Predictions of a model fitted to DFT for known or invented materials:

Calculations on Co interstitial migration in HfCo (P4/mmm) (path: the easiest) with ML-r²SCAN on a learned potential's paths yield an activation barrier for hopping of 0.51 eV. Calculations on a Sr interstitial in SrBiSbO6 (P312) with ML-DD-RSH-CAM (remark: further charges may be stable) yield a donor level (+1/0) above Ev of 4.32 eV. With ML-r²SCAN+D3, we obtain for amorphous Ge3Sb5Te84Se8 (remark: a learned potential made the glass) a formation energy of 0.09 eV/atom. Calculations on glassy aluminum lanthanum oxynitride (Al0.58La0.42O1.39N0.073) with ML-r²SCAN (remark: a learned potential made the glass) yield a predicted electronic band gap taking tail states into account of 3.56 eV. With ML-r²SCAN, averaged at 300 K, over all directions, we obtain for ordered Mg0.25Zn0.75Se (P-43m) an average hole effective mass of 0.82 m₀. Calculations on the (11-21) surface of LaCuZn (P-62m) with ML-RPBE yield a RPBE adsorption energy of O of -2.23 eV. Calculations on Ba2SO4 (Ama2) with ML-r²SCAN yield a mh* of 2.25 m₀. Calculations on a (221)-oriented surface of WB6 (Pm-3m) with ML-PBEsol yield a WF of 4.96 eV. Calculations on amorphous Hf0.9B0.1O1.95 on monolayer WS2 with ML-r²SCAN with hybrid band edges (remark: a learned potential made the glass; this method failed a lab check) yield a conduction band discontinuity (Hf0.9B0.1O1.95 minus WS2) of 1.92 eV. Calculations on the amorphous ZrO2–BiMn interface, with 2 O/nm² at the interface with ML-r²SCAN (remark: a learned potential made the glass; this method failed a lab check) yield an effective metal work function of 4.45 eV. Calculations on La2Zn5AgSn4Au4 (P4/nbm) with ML-r²SCAN yield a formation energy of -0.43 eV/atom. With ML-r²SCAN, we obtain for Mg3Mn5 (P4/mmm) a formation energy of 0.07 eV/atom. With ML-r²SCAN with HSE06 band edges, we obtain for Nb3Sn on Ge(001) (remark: this method failed a lab check) an n-SBH of 0.52 eV. With ML-r²SCAN, we obtain for TiV3B8 (P-6m2) a bulk modulus K of 284 GPa. With ML-r²SCAN, we obtain for ErPdPt (P-62m) an ωp of 3.48 eV. Calculations on LiCr3Br2Cl6 (C2/m) with ML-HSE06 yield a predicted band-gap energy of 0.07 eV. With ML-r²SCAN, we obtain for Y2PdH4 (Pnma) a mh* of 0.75 m₀. With ML-r²SCAN+rVV10, we obtain for C2H2K2N8O5 (Pnna) an electron effective mass of 10.9 m₀. With ML-r²SCAN, we obtain for MoNi12Ge3 (P4/mmm) a formation energy of -0.16 eV/atom. Calculations on a neutral As-site vacancy in Be3ZnSi2Ge2As8 (P63/mmc) (arsenic chemical potential at its upper limit) with ML-r²SCAN+rVV10 yield an energy of formation of 2.03 eV. Calculations on a (001)-oriented surface of KNaCuSi4O10 (P-1) (from the bulk band edges) with ML-HSE06 yield an ionization potential of 7.45 eV. With ML-r²SCAN+rVV10, we obtain for RhPtSb4 (P2/m) an ωp of 3.90 eV. With ML-r²SCAN, we obtain for Ti5Nb5Zn3Pt2Rh2Au3 (Pmmm) a resistivity ρ at 300 K of 51 uOhm cm. Calculations on a Se-site vacancy in MgGeSe2 (R-3m) (at the allowed chemical potentials that minimize its formation energy) with ML-r²SCAN+rVV10 with HSE06 band edges (remark: further charges may be stable) yield a formation energy with the Fermi level at midgap of 1.82 eV. With ML-HSE06, we obtain for Tl2MgP2S6 (P21/c) a predicted band-gap energy of 3.15 eV. Calculations on RbAgHfSe3 (P21/m) with ML-TASK yield a predicted band-gap energy of 1.49 eV. With ML-r²SCAN+rVV10, we obtain for KNaPuF6 (P-31c) a mh* of 48 m₀. Calculations on Ba2La2Si8Pd7Rh (P21/m) with ML-r²SCAN yield a predicted band-gap energy of 0.00 eV. Calculations on AlGaSb2(001) contacted by ZrMo2 with ML-r²SCAN with HSE06 band edges (remark: this method failed a lab check) yield an n-SBH of 0.43 eV. With ML-r²SCAN+U+rVV10, we obtain for RbTl2WF6 (C2/m) a mh* of 15.3 m₀. With ML-r²SCAN+rVV10 with HSE06 band edges, we obtain for RhSi(100) on a HgCdTe2(001) [zincblende (100)] substrate (remark: this method failed a lab check) an n-SBH of -0.18 eV. Calculations on BaPrFeO4 (I4mm) with ML-DD-RSH-CAM (remark: 4f levels left out) yield a predicted band-gap energy of 4.29 eV.